Estimates, from a fitted model

Columns: ML-estimated formation enthalpy [eV/atom]; ML-estimated mean atomic volume [Å³/atom]
U0.88Ti2.12O6 | -3.42 12.12
PuU4 | -0.06 21.5
Y2.89Th0.11Fe5O12 | -2.60 11.91
UAgCs2Cl6 (Fm-3m, No. 225) | -2.02 31.5
In2Th | -0.42 27.0
Pa6Br3O2 (P21/c, No. 14) | -1.53 22.2
Pu2NiCo | -0.25 18.24
UNb6Sn5 | -0.28 20.6
ThO | -3.09 16.29
Ga6S23Th4 (C2/m, No. 12) | -1.27 23.8
FeTh | -0.11 21.6
KUAs3O11 | -2.00 15.30
Pu3Mn2Co | -0.18 18.47
Np2O3 | -3.44 14.80
AmGe (P4/nmm, No. 129) | -0.85 23.9
Np2S5 | -1.55 20.9
UBa3O6 | -3.34 18.19
U2Li2O7 | -3.07 12.61
Am2Bi3Pd3 | -0.75 23.3
PuNaCs2F6 | -3.49 19.16
Th2Ta2Ni3S12 | -1.27 19.32
UGe4 | -0.30 19.06
Al2Dy0.05U0.95 (Fd-3m, No. 227) | -0.32 19.86
Ti2.5U0.5O6 (C2/m, No. 12) | -3.36 11.39